Machine-learning estimates, not calculations

tetragonal SrTiO3, complex of a Ca atom occupying a Ti site and a Co atom at an interstitial site; ML-HSE06 (remark: shallow levels aren't counted); charge transition level (+3/+1) below the conduction band minimum 2.69 eV